Properties predicted by machine learning for real and hypothetical materials (not simulated directly).

Q: What does ML-DFT-r2SCAN give for CaLa6Cu4Au (P-3m1, No. 164)?
A: The optical dielectric constant (imaginary part, 633 nm) is 15.2.

Task: estimate the ML-DFT-r2SCAN result for DyRhGe2 (Immm, No. 71).
Answer: optical dielectric constant (imaginary part, 633 nm) 16.2

Q: What does ML-DFT-r2SCAN give for Hf2Pt9P (P4/mmm, No. 123)?
A: The optical dielectric constant (imaginary part, 633 nm) is 27.9.

Task: estimate the ML-DFT-r2SCAN result for ZrRhMnAu (Pmmm, No. 47).
Answer: optical dielectric constant (imaginary part, 633 nm) 26.7

Task: estimate the ML-DFT-r2SCAN result for ScZrBi (I4/mmm, No. 139).
Answer: optical dielectric constant (imaginary part, 633 nm) 13.1

Task: estimate the ML-DFT-r2SCAN result for ordered CuIn1.5Al0.5 (Cmmm, No. 65).
Answer: optical dielectric constant (imaginary part, 633 nm) 28.1

Q: What does ML-r2SCAN+rVV10 give for Sr2CoIrSi2 (P-4m2, No. 115)?
A: The optical dielectric constant (imaginary part, 633 nm) is 10.8.

Task: estimate the ML-DFT-r2SCAN result for BiPd7Rh2Au7 (Pmmm).
Answer: optical dielectric constant (imaginary part, 633 nm) 20.6

Q: What does ML-DFT-r2SCAN give for La4NiIr3 (R-3m, No. 166)?
A: The optical dielectric constant (imaginary part, 633 nm) is 23.2.

Q: What does ML-DFT-r2SCAN give for LaZn3 (I4/mmm, No. 139)?
A: The optical dielectric constant (imaginary part, 633 nm) is 23.4.

Q: What does ML-DFT-r2SCAN give for SrPd2In (P63/mmc, No. 194)?
A: The optical dielectric constant (imaginary part, 633 nm) is 6.0.

Q: What does ML-DFT-r2SCAN give for Y2Pt3Si5 (Ibam, No. 72)?
A: The optical dielectric constant (imaginary part, 633 nm) is 17.4.